Surrogate-model predictions for real and hypothetical materials.

With ML-DFT (r2SCAN), we obtain for Hf₄Ti₂N₃ [Pnma, orthorhombic] a shear modulus G of 113 GPa.

With ML-r2SCAN+rVV10, we obtain for Pr₃Ge₂O₇Cl₃ [P2₁, monoclinic] a formation energy from the elements of -2.84 eV/atom.

Calculations on BaCu3SiRh3 [P63] with ML-DFT (r2SCAN) yield an estimated energy gap of 0.00 eV.

With ML-HSE06+SOC, we obtain for the Si₀.₂₁₈₇₅Ge₀.₇₈₁₂₅–In₀.₃₁₂₅Al₀.₁₈₇₅Ga₀.₅P heterointerface (substrate: Si₀.₅Ge₀.₅(001)) (remark: this method failed a lab check) an Ec(In₀.₃₁₂₅Al₀.₁₈₇₅Ga₀.₅P) - Ec(Si₀.₂₁₈₇₅Ge₀.₇₈₁₂₅) of 0.12 eV.

Calculations on cubic Y₂Ti₂O₇(100)/brownmillerite Ca₂Al₂O₅(010) with ML-r2SCAN+rVV10 (remark: this method failed a lab check) yield a work per unit area to separate the interface into two free surfaces of 2.03 J/m^2.

With ML-DFT (r2SCAN), we obtain for Ca₈Y₃Ga₃SbAu₂ [P4/mmm, tetragonal] a plasma frequency ωp of 2.51 eV.

Calculations on a ZrPt₃/Ge(111) stack with ML-DFT (r2SCAN) yield an interface energy E_int of 0.72 J/m^2.

Calculations on Fm-3m NbN(100) on Fm-3m BaSe(100) with ML-r2SCAN+rVV10 (remark: this method failed a lab check) yield a work per unit area to separate the interface into two free surfaces of 0.72 J/m^2.

Calculations on a NbGe₂/AlN(101̄0) stack with ML-r2SCAN with HSE06 band edges (remark: this method failed a lab check) yield an n-type SBH of 2.38 eV.

Calculations on SmSc₂B₄Ir₆Os₄ [C2, monoclinic] with ML-r2SCAN+rVV10, from the Fermi surface yield a mean intraband plasma frequency of 2.54 eV.

Calculations on a (100) slab of Rb₂MgCdBr₆ [Fm3̄m, cubic] with ML-r2SCAN+rVV10 yield a surface energy γ of 0.29 J/m^2.

With ML-r2SCAN+rVV10 with HSE06 band edges, we obtain for the As(011̄2)/monolayer GaTe contact (remark: this method failed a lab check) an n-type SBH of 0.82 eV.